Neural-network predictions for known or invented materials (not first-principles results):

* ordered Sr1.2Ca1.8AsN (C2/c): ML-DFT (r2SCAN) dE_g/dP 7 meV/GPa
* YNiAl11 (C2/m): ML-DFT (r2SCAN) reflectance (λ = 650 nm) 77.2 %
* C10H10Br2Co2P2 (P-1): ML-r²SCAN+rVV10 energy offset between the first and second valence bands 0.005 eV
* Rb2Ba3TePbSe4 (R-3m), at 300 K: ML-r²SCAN+rVV10 percentage share of four-phonon interactions in the scattering of heat-conducting phonons 14.1